monoclinic WSnF₈ (P2₁, No. 4), at 300 K by ML-r2SCAN+U+rVV10 -> four phonon percent of heat carrying phonons scattering 23.1